Surrogate-model predictions

Cmcm BaPd (010) on P-6m2 WN (0001) by ML-estimated r²SCAN+rVV10 => work of interfacial separation 2.9 J/m²
Fm-3m LaTe (100) on P6_3/mmc BaAgP (10-10) by ML-estimated r²SCAN+rVV10 (remark: this method failed a lab check: work of separation) => work of interfacial separation 0.82 J/m²
P42/nmc Nb4O5(201) on I4/mmm WSi2(110) by ML-estimated r²SCAN+rVV10 => work of interfacial separation 2.47 J/m²
P6/mmm LaCu2(0001) on Cmcm HfSi2(010) by ML-estimated r²SCAN+rVV10 => work of interfacial separation 3.26 J/m²
I4/mmm Ca4Sb2O (001) on Fm-3m MgO (100) by ML-estimated r²SCAN+rVV10 => work of interfacial separation 0.48 J/m²
P-42_1c Pd4Se (110) on Cmc2_1 Y3GaO6 (110) by ML-estimated r²SCAN+rVV10 (remark: this method failed a lab check: work of separation) => work of interfacial separation 1.71 J/m²
R-3c Ga2O3 (01-12) on Pm-3m Rb3AuO (110) by ML-estimated r²SCAN+rVV10 => work of interfacial separation 0.97 J/m²
Pnma MoO3 (100) on I4/mmm Th2N2Te (103) by ML-estimated r²SCAN+rVV10 => work of interfacial separation 0.96 J/m²
Fm-3m LaS (100) on Fd-3m Si (110) by ML-estimated r²SCAN+rVV10 (remark: this method failed a lab check: work of separation) => work of interfacial separation 1.8 J/m²
Fm-3m Li3Sb (110) on Amm2 BaTiO3 (010) by ML-estimated r²SCAN+rVV10 => work of interfacial separation 1.03 J/m²
Pnma Pt2Ge3 (100) on Pbam Y4C5 (100) by ML-estimated r²SCAN+rVV10 => work of interfacial separation 2.06 J/m²
P21/c MoO2(10-1) on Pnma PdSi(011) by ML-estimated r²SCAN+rVV10 => work of interfacial separation 1.54 J/m²
P6_3/mmc Tc (0001) on Pm-3n Nb3Au (110) by ML-estimated r²SCAN+rVV10 => work of interfacial separation 4.91 J/m²
Pm-3m LaSn3 (110) on Pn-3m Ag2O (110) by ML-estimated r²SCAN+rVV10 (remark: this method failed a lab check: work of separation) => work of interfacial separation 3.31 J/m²
Im-3m V (110) on P6_3mc BeO (10-10) by ML-estimated r²SCAN+rVV10 (remark: this method failed a lab check: work of separation) => work of interfacial separation 1.6 J/m²
P2_1/m ZrTe3 (001) on Fd-3m Ge (111) by ML-estimated r²SCAN+rVV10 (remark: this method failed a lab check: work of separation) => work of interfacial separation 0.67 J/m²
Pm-3m FeNi3 (111) on I4/mmm In (101) by ML-estimated r²SCAN+rVV10 => work of interfacial separation 2.52 J/m²
P4/mmm TiAl(001) on Pm-3m BaNbO3(100) by ML-estimated r²SCAN+rVV10 => work of interfacial separation 4.18 J/m²
P63/mmc AuSn(10-11) on P63/mmc Os(0001) by ML-estimated r²SCAN+rVV10 => work of interfacial separation 2.95 J/m²
Pm-3m NbIr3 (100) on P6_3/mmc Zr (0001) by ML-estimated r²SCAN+rVV10 => work of interfacial separation 6.27 J/m²
Fd-3m YRh2(111) on Cmce Ba5Sb4(201) by ML-estimated r²SCAN+rVV10 (remark: this method failed a lab check: work of separation) => work of interfacial separation 1.73 J/m²
P6_3/mmc Ti2GaC (0001) on P6_3/mmc K3P (0001) by ML-estimated r²SCAN+rVV10 (remark: this method failed a lab check: work of separation) => work of interfacial separation 0.57 J/m²
P6_322 Ni3N (10-11) on Immm K2PtS2 (011) by ML-estimated r²SCAN+rVV10 (remark: this method failed a lab check: work of separation) => work of interfacial separation 1.29 J/m²
Pm-3m SrZrO3 (110) on F-43m ZnSe (110) by ML-estimated r²SCAN+rVV10 => work of interfacial separation 1.15 J/m²